Surrogate-model predictions

* cubic ScN(100)/tetragonal Ca4Bi2O(001): ML-r²SCAN+rVV10 separation work 0.7 J/m^2
* Pm-3m NiAl(110) on Cmc21 BaZnF4(010): ML-r²SCAN+rVV10 (remark: this method failed a lab check: work of separation) separation work 0.7 J/m^2
* Imm2 Cu2SnTe3(010) on Fd-3m MgRh2O4(110): ML-r²SCAN+rVV10 (remark: this method failed a lab check: work of separation) separation work 1.6 J/m^2
* film of Zn(0001) on orthorhombic perovskite-structured LaScO3(001): ML-r²SCAN+rVV10 (remark: this method failed a lab check: a work of adhesion's change between two substrates) ideal work of separation (W_sep) 0.9 J/m^2